A fitted model's guesses (not first-principles results):

Task: estimate the ML-HSE06 result for AgBaCuSiTe4 in I-4.
Answer: estimated bandgap 1.00 eV

Task: estimate the ML-r2SCAN+rVV10 result for P42/mnm MgF2(110) on P63/mmc BaAgSb(0001) (remark: this method failed a lab check).
Answer: W$_{sep}$ 0.42 J m⁻²

Task: estimate the ML-PBEsol result for ordered Sc$_{3}$Si$_{0.75}$Sn$_{0.25}$Se(110) surface in Pm$\bar{3}$m, No. 221.
Answer: specific surface energy 1.13 J m⁻²

Q: What does ML-HSE06 + SOC give for an In$_{0.25}$Ga$_{0.75}$As$_{0.8125}$P$_{0.1875}$/In$_{0.6875}$Ga$_{0.3125}$P heterostructure, strained to GaAs (001) (remark: this method failed a lab check)?
A: The hole barrier from the first layer into the second layer is 0.40 eV.

Q: What does ML-RPBE give for HfVB$_{2}$(0001) surface in R$\bar{3}$m, No. 166?
A: The adsorption energy of atomic chlorine at the GGA-RPBE level is -2.55 eV.

Task: estimate the ML-PBEsol result for TaNiGa$_{2}$(110) surface in Cmmm, No. 65.
Answer: work function Φ 4.50 eV

Task: estimate the ML-r2SCAN+U result for TiCoSbRh$_{3}$O$_{8}$ in F$\bar{4}$3m, No. 216.
Answer: K$_{0}$ 184 GPa

Q: What does ML-r2SCAN give for MgAu in contact with AlGaN$_{2}$ (0001)?
A: The specific interfacial energy is 1.23 J m⁻².

Q: What does ML-r2SCAN+U give for FeGe(YO3)2 in P-1 (remark: without LO-TO splitting)?
A: The highest-frequency Γ mode without LO–TO splitting is 701 cm⁻¹.

Task: estimate the ML-HSE06 result for C6H13TaO4 in P2/c.
Answer: estimated bandgap 5.13 eV

Q: What does ML-r2SCAN give for ordered Ca$_{5}$Al$_{4}$Sb$_{2.5}$As$_{4.5}$ in Cm, No. 8?
A: The high-frequency dielectric constant is 9.6.

Q: What does ML-r2SCAN+U+rVV10 give for La$_{2}$CaO$_{6}$ in P4$_{2}$/mnm, No. 136?
A: The formation energy from the elements is -2.74 eV atom⁻¹.